ML-r²SCAN predicts that orthorhombic Ba13Mg2 (space group Ccce, orthorhombic) has an imaginary part of the interband dielectric function at 2 eV of 7.6. ML-r²SCAN predicts that orthorhombic Nd4Zn3Sn (space group Pmm2, orthorhombic) has an imaginary part of the interband dielectric function at 2 eV of 13.9. ML-r²SCAN gives Ce2ScPd3Au3 (space group P1) an imaginary part of the interband dielectric function at 2 eV of 14.9. ML-r²SCAN predicts that tetragonal BaY8Zn4 (space group I4/mmm, tetragonal) has an imaginary part of the interband dielectric function at 2 eV of 15.3. ML-r²SCAN gives orthorhombic V2Ni21Zn5 (space group Amm2, orthorhombic) an imaginary part of the interband dielectric function at 2 eV of 26.5. ML-r²SCAN gives Ba6RhSn2 (space group P21/c) an imaginary part of the interband dielectric function at 2 eV of 14.3. ML-r²SCAN gives tetragonal MnRuIr2 (space group P4/mmm, tetragonal) an imaginary part of the interband dielectric function at 2 eV of 42.4. ML-r²SCAN predicts that tetragonal Tl3NbN4 (space group I4/mmm, tetragonal) has an imaginary part of the interband dielectric function at 2 eV of 6.42. ML-r²SCAN predicts that rhombohedral VW3Al4 (space group R3, rhombohedral) has an imaginary part of the interband dielectric function at 2 eV of 22.0. ML-r²SCAN gives monoclinic Y3Pt2Si4 (space group C2/m, monoclinic) an imaginary part of the interband dielectric function at 2 eV of 13.6. ML-r²SCAN gives tetragonal Pt2Zn (space group I4/mmm, tetragonal) an imaginary part of the interband dielectric function at 2 eV of 15.7. ML-r²SCAN predicts that orthorhombic Ru4Pt3 (space group Pnma, orthorhombic) has an imaginary part of the interband dielectric function at 2 eV of 38.7. ML-r²SCAN predicts that rhombohedral MgAu4Si2In (space group R-3m, rhombohedral) has an imaginary part of the interband dielectric function at 2 eV of 25.1. ML-r²SCAN predicts that tetragonal YCuAuIn (space group P-4n2, tetragonal) has an imaginary part of the interband dielectric function at 2 eV of 15.3. ML-r²SCAN predicts that trigonal Hf4MgGa6Cu5Pt (space group P-3m1, trigonal) has an imaginary part of the interband dielectric function at 2 eV of 19.7. ML-r²SCAN gives SrInGaGe2 (space group P3m1) an imaginary part of the interband dielectric function at 2 eV of 18.3.